Every entry in this file is a machine-learned estimate of what the listed functional would return, not a calculated or measured result. Some random noise has been added.

For a single Al atom replacing Si at the boundary between silicon(001) and a film of Pt₃Ga (remark: an idealized interface), we find the ML-predicted r2SCAN segregation energy (final minus initial energy as the dopant leaves the semiconductor interior for the best interface site) to be -1.54 eV.
For a system consisting of the nickel monoaluminide (110)/B-terminated yttrium diboride (0001) stack with 0.38 ML of F between the layers (remark: not checked against measurements), the ML-predicted r2SCAN impurity-modified work of separation is 1.6 J/m2.
The ML-predicted HSE06 prediction for the pair binding energy (neutral charge states, negative if unbound) of a complex of one Ni atom in place of a host W atom and an extra Mo atom on the monolayer at nearest-neighbour separation in single-layer tungsten disulfide is 5.2 eV.
In the ML-predicted r2SCAN description of tungsten(110) bonded to SrO-terminated strontium titanate (001) with 0.44 ML of C in between (remark: not checked against measurements), the relaxed separation energy per unit area is 0.7 J/m2.
What does ML-predicted r2SCAN give for the work of separation of titanium nitride (001) in contact with rhenium diboride (112̄0) across an interface containing 8.0 atoms/nm² of H (remark: not checked against measurements)? 1.0 J/m2.
Our ML-predicted r²SCAN+rVV10 estimate of the work of separation after relaxation for gold(001) on vanadium carbide (001) with 2.1 B atoms per square nanometre where the two meet (remark: this method has passed no lab check, and failed one on pairs that react) is 1.86 J/m2.
In ML-predicted r2SCAN, the dopant segregation energy (best interface site relative to the semiconductor interior, negative if the interface is preferred) associated with the B-on-Ge substitution at an interface site in the iridium (fcc)/germanium(001) stack (remark: an idealized interface) is -1.0 eV.
The dopant segregation energy (best interface site relative to the semiconductor interior, negative if the interface is preferred) obtained with ML-predicted r2SCAN for the S interstitial in the interfacial region of molybdenum/germanium(110) (remark: an idealized interface) is -2.5 eV.
